Learned estimates of DFT results:

In (001)–1L-PdSe2 interface by ML-r2SCAN+rVV10 => W_ad (unrelaxed) 0.68 J/m2
orthorhombic Be1 Lu2 N1 [Cmcm, orthorhombic] by ML-r2SCAN, quasi-harmonic to first order => r2SCAN-calculated average linear thermal expansivity at T = 300 K 8.9 ppm/°C
amorphous Si63Hf37 oxide by ML-r2SCAN with HSE06's shift (remark: a learned potential made the glass; this method failed a lab check) => predicted Tauc-plot optical bandgap 6.17 eV
(100)-oriented orthorhombic Ba2 Cu2 La3 Nd1 O10 surface [Amm2, orthorhombic] by ML-r2SCAN+rVV10 => surface formation energy 1.13 J/m2
Ru with C in solid solution (450 K) by ML-r2SCAN meta-GGA => grain boundary segregation free energy -1.09 eV
amorphous Sc0.9Ta0.1O1.37N0.15 on Si by ML-r2SCAN with hybrid band edges (remark: a learned potential made the glass; this method failed a lab check) => CBM of Sc0.9Ta0.1O1.37N0.15 relative to Si 1.33 eV
(Ti0.81Zr0.19)O2 glass by ML-r2SCAN with HSE06's shift (remark: a learned potential made the glass; this method failed a lab check) => predicted Tauc-plot optical bandgap 4.06 eV
orthorhombic Ag2 Au1 P1 S4 [Fmm2, orthorhombic], Ru incorporated on the Ag sublattice by an ML model of the study of a defect (r2SCAN+rVV10, against HSE06's band edges, with one trapped carrier's self-interaction removed) (remark: further charges may be stable) => mid-gap defect formation energy in the most favourable chemical-potential limit 2.79 eV
amorphous Hf75Mo13Al8Zr4 oxide by ML-r2SCAN+rVV10 (remark: a learned potential made the glass) => formation energy per atom -3.46 eV per atom
amorphous Ta41Ti40Pb11Si8 oxide by ML-r2SCAN with HSE06's shift (remark: a learned potential made the glass; this method failed a lab check) => predicted Tauc-plot optical bandgap 4.16 eV
Zn2MgAs2 [Cmc21], interstitial As by ML-HSE06 hybrid DFT (remark: further charges may be stable) => (0/-1) acceptor level above the valence band 0.56 eV
orthorhombic Bi2 La1 Tl2 [Cmcm, orthorhombic] by ML-GGA-PBEsol => modulus of rigidity 15.1 GPa